Within ML-DFT (r2SCAN), TaPd4Cu3 (I4/mmm, no. 139) is found to have an ω_p of 3.50 eV.
Within ML-DFT (r2SCAN), GdYH2O2 (I-42d, no. 122) is found to have a high-frequency dielectric constant of 4.55.
cubic MgO(100) with a cubic SrF2(110) overlayer was studied in ML-r2SCAN+rVV10 (remark: this method failed a lab check), where its work of interfacial separation equals 0.54 J m⁻².
1L BiOI contacted by Nb2CS2 was studied in ML-r2SCAN+rVV10 with HSE06 band edges (remark: this method failed a lab check), where its electron Schottky barrier equals 0.89 eV.